| crystal | symmetry | case | functional | remark | result |
|---|---|---|---|---|---|
| trigonal TmBi₂O₃BrF₂ | No. 164 | temperature: 300 | ML-r2SCAN+D4 | - | isotope-pure κph at room temperature, averaged over directions (BTE, r2SCAN) 4.9 W/(m·K) |
| amorphous Sb60Sr40 oxide | - | - | ML-r2SCAN | a learned potential made the glass | predicted bandgap with tail states 2.91 eV |
| Li2CaCr2O8 | R-3m | (0001) surface, from the bulk band edges | ML-r2SCAN | - | ionisation energy 6.42 eV |
| tetragonal PdAgAl₂ | No. 123 | - | ML-r2SCAN | - | intraband plasma frequency 7.37 eV |
| monoclinic Ag₃FeBr₆ | No. 14 | - | ML-HSE06 | - | predicted energy gap 1.91 eV |
| monoclinic Y₂ScAlO₆ | No. 14 | - | ML-r2SCAN | - | heat of formation -3.75 eV per atom |
| cubic SrF₂(111)/hexagonal BaAg₅(0001) junction | - | - | ML-r2SCAN+rVV10 | this method failed a lab check | work of separation (WoS) 0.60 J/m² |
| MAX-phase Zr₂InN(0001)/cubic GaAs(110) Schottky contact | - | - | ML-r2SCAN+rVV10 with HSE06 band edges | this method failed a lab check | φBn 0.41 eV |
| Ba6Ca4V6O25 | P-3 | - | ML-r2SCAN | - | hole eff. mass 13.2 m₀ |
| triclinic CdIn₂SbP₃ | No. 2 | P vacancy | ML-HSE06 | further charges may be stable | acceptor ionization energy (0/1−) 0.51 eV |
| Fddd RuAl2(111) on R3m GeTe(11-20) | - | - | ML-r2SCAN+rVV10 with HSE06 band edges | - | valence band offset (RuAl₂ relative to GeTe) 0.42 eV |
| monoclinic Cs₃Nd₃Nb₄Ag₄Pb₃S₂₂ | No. 15 | - | ML-r2SCAN+rVV10 | - | compression modulus 29.7 GPa |
| GaAs₁₋ₓPₓ (x = 0.375)/Si₁₋ₓGeₓ (x = 0.6875) interface grown on GaAs(001) | - | - | ML-HSE06 + spin-orbit coupling | this method failed a lab check | valence band offset (GaAs₀.₆₂₅P₀.₃₇₅ relative to Si₀.₃₁₂₅Ge₀.₆₈₇₅) -0.42 eV |
| orthorhombic GaF₃ (gallium(III) fluoride) | No. 62 | - | ML-r2SCAN | without LO-TO splitting | highest Γ-point phonon frequency 663 cm^-1 |
| Au(001)/ScN(001) stack | - | - | ML-r2SCAN+rVV10 with HSE06 band edges | - | φBn 0.15 eV |
| Be4CrN4 | P63mc | (11-23) surface, from the bulk band edges | ML-r2SCAN | - | ionisation energy 4.58 eV |
| tetragonal Rb₂HgO₂(001) on a cubic antiperovskite K₃AuO(110) substrate | - | - | ML-r2SCAN+rVV10 with HSE06 band edges | - | valence band offset (Rb₂HgO₂ relative to K₃AuO) -1.45 eV |
| monoclinic TiSnWO₇ | No. 5 | at 300 kelvin | ML-r2SCAN | - | isotopically pure lattice thermal conductivity 5.5 W/(m·K) |
| tetragonal Lu₂MnNi₃Ga₄ | No. 115 | - | ML-r2SCAN | - | predicted energy gap 0.00 eV |
| EuTe | Fm-3m | - | ML-r2SCAN | without LO-TO splitting | highest Γ-point phonon frequency 113 cm^-1 |
| LaₓBi₁₋ₓScO₃ (x = 0.5)/LaAlₓSc₁₋ₓO₃ (x = 0.25) interface grown on SrTiO₃(001) | - | - | an ML model of a dielectric-dependent hybrid + spin-orbit coupling | this method failed a lab check | conduction band offset (LaAl₀.₂₅Sc₀.₇₅O₃ relative to La₀.₅Bi₀.₅ScO₃) 1.66 eV |
| seligmannite (PbCuAsS₃) | - | (110) face | ML-r2SCAN+rVV10 | - | specific surface energy 0.42 J/m² |
| TeAl2O6 | P2/c | (010) surface | ML-r2SCAN+U+rVV10 | - | ionisation energy 8.03 eV |
| glassy (ZrO₂)₀.₈₂(HfO₂)₀.₁₈ | - | - | ML-r2SCAN with HSE06's shift | a learned potential made the glass; this method failed a lab check | predicted band gap energy by the Tauc method 5.09 eV |
| monoclinic ordered CuGaTe₁.₅S₀.₅ | No. 5 | substitutional Pd impurity at the Cu site | an ML model of the study of a defect (r2SCAN+rVV10, against HSE06's band edges) | further charges may be stable | mid-gap defect formation energy in the most favourable chemical-potential limit 1.07 eV |
| AgMg(110) on Al-ended Ti2AlC(0001) (211 MAX structure) | - | - | ML-r2SCAN+rVV10 | this method failed a lab check | interfacial cleavage energy 2.08 J/m² |
| amorphous Ge30S51As19 | - | - | ML-r2SCAN | a learned potential made the glass | zero-frequency dielectric constant 9.4 |
| P21/c Ag2SiS3(001) on F-43m BeTe(110) | - | - | ML-r2SCAN+rVV10 with HSE06 band edges | - | valence band offset (Ag₂SiS₃ relative to BeTe) -0.84 eV |
| monoclinic AgAu₃Zn₆ | No. 11 | - | ML-r2SCAN | - | G 25.0 GPa |
| cubic BeSe (beryllium selenide) | No. 216 | Beᵢ migration, ion charge: 2, path: the easiest | ML-HSE06 on a learned potential's paths | - | migration barrier 0.57 eV |
| orthorhombic NbSe₂S | No. 63 | - | ML-r2SCAN+rVV10 | - | predicted energy gap 0.00 eV |
| Zn4Te3S | P-43m | S migration by the interstitial mechanism, path: the easiest | ML-r2SCAN on a learned potential's paths | - | migration barrier 0.68 eV |